Surrogate-model predictions for possibly hypothetical materials (not simulated directly).

Task: estimate the ML-r2SCAN meta-GGA result for TiV5Pd6(01-12) surface (P-3m1, no. 164).
Answer: surface energy σ 1.87 J m-2

Q: What does ML-r2SCAN+rVV10 give for Cu2MgTe2(0001) surface (R-3m, no. 166)?
A: The surface energy σ is 0.39 J m-2.

Task: estimate the ML-r2SCAN+rVV10 result for the (11-23) surface of Rb3Tl3HgCl8 (R-3m).
Answer: surface energy σ 0.22 J m-2

Q: What does ML-r2SCAN+rVV10 give for LiZrS2(0001) surface (P-3m1, no. 164)?
A: The surface energy σ is 0.63 J m-2.

Q: What does ML-r2SCAN+rVV10 give for the (401) surface of Pb2Ac3 (C2/m)?
A: The surface energy σ is 0.82 J m-2.

Task: estimate the ML-r2SCAN meta-GGA result for PdZnInGa(101) surface (I4mm, no. 107).
Answer: surface energy σ 0.80 J m-2

Task: estimate the ML-r2SCAN+rVV10 result for CaLa2SnO6(11-3) surface (P2_1/c, no. 14).
Answer: surface energy σ 1.33 J m-2

Q: What does ML-r2SCAN meta-GGA give for the (102) surface of Zn4PO2Br (I-42m)?
A: The surface energy σ is 0.53 J m-2.

Task: estimate the ML-r2SCAN meta-GGA result for ScSr2CaCu2O7(102) surface (P4/mmm, no. 123).
Answer: surface energy σ 1.19 J m-2

Task: estimate the ML-r2SCAN+rVV10 result for LiBr2I(112) surface (Pnma, no. 62).
Answer: surface energy σ 0.20 J m-2

Q: What does ML-r2SCAN meta-GGA give for K2GaAlS4(100) surface (I-42m, no. 121)?
A: The surface energy σ is 0.30 J m-2.

Q: What does ML-r2SCAN+rVV10 give for Ga3Br2O2F11(100) surface (C2/m, no. 12)?
A: The surface energy σ is 0.38 J m-2.